Estimates from a network trained on simulations for real and hypothetical materials (not simulated directly).

Formula	Space group	Theory	Density of states at the Fermi level [per eV per atom]
Y6GeP2S3	C2/m	ML-r²SCAN	0.253
La6LiGe2	P21/c	ML-r²SCAN	0.710
Sc7AsSe5	#63	ML-r²SCAN	0.595
AlZrCo	#194	ML-r²SCAN	0.540
ZnPdCaSb2	#119	ML-r²SCAN	0.279
Ru3As	#123	ML-r²SCAN	0.710
Ni3Zr2P3	#6	ML-r²SCAN	0.421
YAgISi2	I-4m2	ML-r²SCAN	0.276
CuSm2Ge2	#12	ML-r²SCAN	0.349
Lu5Ga3	P63/mcm	ML-r²SCAN	1.00
ScAl6Ga5Co3Rh	P4/mmm	ML-r²SCAN	0.352
SnNiAu	Imma	ML-r²SCAN	0.485
RuW2Se4S2	P3m1	ML-r2SCAN+rVV10	0.0599
AlCuSrGe2	#119	ML-r²SCAN	0.272
ordered Co2Ge0.5Si0.5C	#187	ML-r²SCAN	0.310
TaFeAl2	P4/mmm	ML-r²SCAN	0.461
Hf5CuBi3	Im-3m	ML-r²SCAN	0.570
BaAu3Ga7	R-3c	ML-r²SCAN	0.300
Ga3CoZr2	#194	ML-r²SCAN	0.402
Pt2Ti2La	#139	ML-r²SCAN	0.78
In7AlNbY2	#187	ML-r²SCAN	0.415
Mg2In4Sn3Pd27	P4/mmm	ML-r²SCAN	0.687
GaZn2Cu3	#156	ML-r²SCAN	0.222
Ga3ZnTi12C4	#2	ML-r²SCAN	0.576
Cu4In12Sc2Mg2Ca3	#12	ML-r²SCAN	0.357
Sc5NiSe5	C2/m	ML-r2SCAN+rVV10	0.314
AlZn4Mg2Ti	#47	ML-r²SCAN	0.347
Ir3RhSr2	#166	ML-r²SCAN	0.75
Ni5GaV4Al3C4	#166	ML-r²SCAN	0.535
PtSn8Ti3Se16	#8	ML-r²SCAN	0.142
Fe2ReZnN	Cmcm	ML-r²SCAN	0.405
BiPt40Fe15	#1	ML-r²SCAN	0.620